Surrogate-model predictions

Calculations on a film of hexagonal Tb(0001) on bcc Nb(100) with ML-predicted r2SCAN+rVV10 yield an ideal work of separation (W$_{sep}$) of 3.12 J/m2.

With ML-predicted r2SCAN+rVV10, we obtain for Fm-3m TbTe(100) on P4132 Nb3Al2C(100) an ideal work of separation (W$_{sep}$) of 1.71 J/m2.

With ML-predicted r2SCAN+rVV10, we obtain for a film of hexagonal Y$_5$Ge$_3$(0001) on hexagonal TaB$_2$(10$\bar{1}$1) an ideal work of separation (W$_{sep}$) of 2.47 J/m2.

Calculations on I41/amd MoB(001) on P63/mmc Ti3SiC2(0001) with ML-predicted r2SCAN+rVV10 yield an ideal work of separation (W$_{sep}$) of 5.24 J/m2.